Crystal & Symmetry & Case & Theory & Workfunction [eV] \\
\hline
La$_4$Zn$_9$Sn$_{10}$Pd$_4$(100) surface & P4/nmm & - & ML-r²SCAN & 4.08 \\
Sr$_2$Fe$_3$Pd$_5$(120) surface & Ibam & - & ML-r²SCAN & 3.37 \\
Fe$_4$Pd(111) surface & Fmmm & - & ML-r²SCAN & 4.14 \\
Y3Cu2Ge4 & C2/m & (111) surface & ML-r²SCAN & 3.78 \\
LaZrPd$_6$(001) surface & P4/mmm & - & ML-r²SCAN & 3.39 \\
AgTe & P-3m1 & (11-22) surface & ML-r2SCAN+D4 & 5.03 \\
IrZnIn(102) surface & Pnma & - & ML-r²SCAN & 4.29 \\
Mo4Si & R-3c & (10-10) surface & ML-r²SCAN & 4.43 \\
Rb$_2$Au$_3$(001) surface & Immm & - & ML-r²SCAN & 1.46 \\
CaLaAlSi(20$\bar{1}$) surface & P2$_1$/m & - & ML-r²SCAN & 2.48 \\
Hf$_2$Se (dihafnium selenide) & P4/nmm & (100) surface & ML-r2SCAN+rVV10 & 3.69 \\
Li$_2$La$_3$YPd$_3$Rh(114) surface & I4/mmm & - & ML-r²SCAN & 2.87 \\
K$_4$Rb$_2$Na$_9$B$_9$(01$\bar{1}$1) surface & P$\bar{3}$m1 & - & ML-r²SCAN & 2.38 \\
Ni$_3$Mo$_6$HN$_{10}$(01$\bar{1}$1) surface & P$\bar{3}$m1 & - & ML-r²SCAN & 4.48 \\
BiHfSe(0001) surface & P3m1 & - & ML-r2SCAN+rVV10 & 4.46 \\
Ba$_7$In$_9$Ir(100) surface & P4mm & - & ML-r²SCAN & 2.78 \\
Ag$_2$HgSbI$_6$(110) surface & Fm$\bar{3}$m & - & ML-r2SCAN+rVV10 & 5.11 \\
MnCuPd4PtRh4 & F-43m & (100) surface & ML-r²SCAN & 4.83 \\
KLa$_4$Ni$_6$(105) surface & I4/mmm & - & ML-r²SCAN & 2.44 \\
Ti$_2$As(111) surface & Fm$\bar{3}$m & - & ML-r²SCAN & 3.53 \\
Mg$_2$Cu$_3$Ge(10$\bar{1}$7) surface & R$\bar{3}$m & - & ML-r²SCAN & 4.03 \\
Ba2CaAlSi2 & Ibam & (010) surface & ML-r²SCAN & 1.99 \\
Bi8S3 & R-3m & (01-15) surface & ML-r2SCAN+rVV10 & 4.12 \\
TiZn$_2$(001) surface & C2/m & - & ML-GGA-PBEsol & 4.45 \\